Predictions of a model fitted to DFT for known or invented materials (not first-principles results)

Ga₄Zn₇ (P6̄m2)
functional: ML-DFT-r2SCAN
volume-specific absorption cross-section σ_abs/V of a small sphere in H₂O (700–1350 nm): 1.38 μm²/μm³

Cu₂Ni₃Ti₃ (Pmmm)
functional: ML-DFT-r2SCAN
volume-specific absorption cross-section σ_abs/V of a small sphere in H₂O (700–1350 nm): 5.34 μm²/μm³

CuFeRu₆ (P4/mmm)
functional: ML-DFT-r2SCAN
volume-specific absorption cross-section σ_abs/V of a small sphere in H₂O (700–1350 nm): 1.82 μm²/μm³

Hf12Ti8Al3In3Ge4C12 (R3m)
functional: ML-DFT-r2SCAN
volume-specific absorption cross-section σ_abs/V of a small sphere in H₂O (700–1350 nm): 5.52 μm²/μm³

AlGa₂OZr (P4/mmm)
functional: ML-DFT-r2SCAN
volume-specific absorption cross-section σ_abs/V of a small sphere in H₂O (700–1350 nm): 4.19 μm²/μm³

Al₃RhSc₃Sn₂ (P6̄2m)
functional: ML-DFT-r2SCAN
volume-specific absorption cross-section σ_abs/V of a small sphere in H₂O (700–1350 nm): 3.90 μm²/μm³

NiPdSe2 (P-1)
functional: ML-r2SCAN+rVV10
volume-specific absorption cross-section σ_abs/V of a small sphere in H₂O (700–1350 nm): 3.46 μm²/μm³

Ca3Rh2Pd2Te4 (P-3m1)
functional: ML-r2SCAN+rVV10
volume-specific absorption cross-section σ_abs/V of a small sphere in H₂O (700–1350 nm): 6.54 μm²/μm³

Ca₂Ge₄Pd₃Rh (P4̄m2)
functional: ML-DFT-r2SCAN
volume-specific absorption cross-section σ_abs/V of a small sphere in H₂O (700–1350 nm): 4.44 μm²/μm³

AgCdInPd (F4̄3m)
functional: ML-DFT-r2SCAN
volume-specific absorption cross-section σ_abs/V of a small sphere in H₂O (700–1350 nm): 1.11 μm²/μm³

Hf₂Ni₄SbTe₃ (Pmm2)
functional: ML-DFT-r2SCAN
volume-specific absorption cross-section σ_abs/V of a small sphere in H₂O (700–1350 nm): 5.41 μm²/μm³

LaGa2Bi2 (I4/mmm)
functional: ML-r2SCAN+rVV10
volume-specific absorption cross-section σ_abs/V of a small sphere in H₂O (700–1350 nm): 3.47 μm²/μm³

Ti3MnAl8Rh36 (P-62m)
functional: ML-DFT-r2SCAN
volume-specific absorption cross-section σ_abs/V of a small sphere in H₂O (700–1350 nm): 2.86 μm²/μm³

CrTa₂Zn (P4/mmm)
functional: ML-DFT-r2SCAN
volume-specific absorption cross-section σ_abs/V of a small sphere in H₂O (700–1350 nm): 3.03 μm²/μm³

Ag₅Sb (P6̄2m)
functional: ML-DFT-r2SCAN
volume-specific absorption cross-section σ_abs/V of a small sphere in H₂O (700–1350 nm): 3.93 μm²/μm³

AgPbPdSc (Pmmm)
functional: ML-DFT-r2SCAN
volume-specific absorption cross-section σ_abs/V of a small sphere in H₂O (700–1350 nm): 5.49 μm²/μm³